VB on BeTe(001) / ML-r2SCAN with HSE06 band edges (remark: this method failed a lab check) / electron Schottky barrier 1.94 eV
Fe6Cu3Re3BNO16 (space group P-6m2) / ML-r2SCAN (remark: without LO-TO splitting) / highest Γ-point phonon frequency 1065 cm⁻¹
K2Cu2VI3Br3 (space group #11) / ML-r2SCAN+rVV10 / formation energy -1.05 eV/atom
amorphous Al62Sr20B18 oxynitride with 5% N / ML-r2SCAN (remark: a learned potential made the glass) / dielectric constant κ (static) 8.4
BaY3Mg (space group #12) / ML-r2SCAN / formation energy 0.05 eV/atom
Sc6Al3Ga8Ni3Pd18 (space group P4/mmm) / ML-r2SCAN / formation energy -0.80 eV/atom
Si32.9Al4.9O40.4N21.8 glass / ML-r2SCAN (remark: a learned potential made the glass) / formation energy -2.18 eV/atom
YTaCo4Si3 (space group Pnnm), neutral Co vacancy, Co-rich / ML-r2SCAN / formation energy E_f 1.35 eV
2L-Mn3Te4 / ML-r2SCAN+rVV10 (remark: this method failed a lab check) / W_sep 0.505 J m-2
6H-SiC (000-1)/ScPd2Ga interface / ML-r2SCAN / interfacial energy σ 1.43 J m-2
NiPd4Cu3 (space group P4/mmm), (110) surface / ML-r2SCAN / work function Φ 4.86 eV
KNbB2O6 (space group Cc) / ML-HSE06 / clamped-ion dielectric permittivity ε(∞) 3.09
HoPtBi (space group F-43m), (110) surface / ML-r2SCAN+rVV10 / E_surf 1.35 J m-2
TaRb (space group P-6m2) / ML-r2SCAN / compression modulus 17.7 GPa
2L-Nb2CuS4 / ML-r2SCAN+rVV10 (remark: this method failed a lab check) / W_sep 0.404 J m-2
SnGe2Si (space group #122), (0 0 1)-oriented surface, from the bulk band edges / ML-r2SCAN / ionization energy 4.67 eV
CaMg3TiN4 (space group Cm), Rb on Ca's site / ML-HSE06 (remark: further charges may be stable) / (0/1-) defect level above the top of the valence band 0.68 eV
Sc3Co2Cd (space group #123) / ML-r2SCAN / estimated energy gap 0.00 eV
In2O3 (space group Pbcn), (010) surface, from the bulk band edges / ML-HSE06 / ionization energy 7.86 eV
Na2MgMn3O8 (space group #212) / ML-r2SCAN+U / compression modulus 120 GPa
BaBe2S3 (space group #63) / ML-r2SCAN (remark: without LO-TO splitting) / highest Γ-point phonon frequency 654 cm⁻¹
orthorhombic Nb3B4 (001)/trigonal HfS2 (0001) Schottky contact / ML-r2SCAN+rVV10 with HSE06 band edges (remark: this method failed a lab check) / electron Schottky barrier 0.23 eV
amorphous Ni45Te39Se16 / ML-r2SCAN+rVV10 (remark: a learned potential made the glass) / ρ 6.30 g cm⁻³
LaScO3/BaSnxTi1−xO3 (x = 0.5) heterostructure grown on KTaO3(001) / an ML model of a dielectric-dependent hybrid with spin–orbit coupling (remark: this method failed a lab check) / band offset CBM(BaSn0.5Ti0.5O3) − CBM(LaScO3) -1.41 eV